Estimated by a model fitted to DFT

estimated r2SCAN+rVV10 predicts that I4/mcm W2B(101) on Fd-3m SrPd2(100) has a work of separation of 3.19 J/m². estimated r2SCAN+rVV10 predicts that I4/m Hf5Te4(110) on Pnna BiTaO4(010) (remark: this method failed a lab check: work of separation) has a work of separation of 0.66 J/m². estimated r2SCAN+rVV10 predicts that a hexagonal MoP(0001)/tetragonal CuAl2(101) stack has a work of separation of 4.06 J/m². estimated r2SCAN+rVV10 predicts that a cubic YbHg(110)/tetragonal GeO2(110) stack (remark: this method failed a lab check: work of separation) has a work of separation of 2.47 J/m². estimated r2SCAN+rVV10 predicts that a monoclinic SrBiO3(010)/monoclinic TiS3(001) stack has a work of separation of 0.9 J/m². estimated r2SCAN+rVV10 gives a cubic ErMg(110)/cubic ZrB12(110) stack a work of separation of 4.17 J/m². estimated r2SCAN+rVV10 gives a tetragonal Sn(100)/orthorhombic Fe3Al2Si4(001) stack a work of separation of 2.22 J/m². estimated r2SCAN+rVV10 predicts that P21/c Pd7Se2(100) on C2/c Pd5B2(100) has a work of separation of 3.31 J/m². estimated r2SCAN+rVV10 gives a cubic NbRh3(110)/tetragonal MgGeP2(100) stack (remark: this method failed a lab check: work of separation) a work of separation of 3.37 J/m². estimated r2SCAN+rVV10 predicts that a cubic KH(100)/cubic Ge(111) stack has a work of separation of 0.91 J/m². estimated r2SCAN+rVV10 gives a rhombohedral B6As(10-11)/cubic HfO2(110) stack a work of separation of 0.95 J/m². estimated r2SCAN+rVV10 gives a tetragonal HgCdTe2(112) [zincblende (110)]/rhombohedral CaCN2(01-12) stack a work of separation of 0.33 J/m².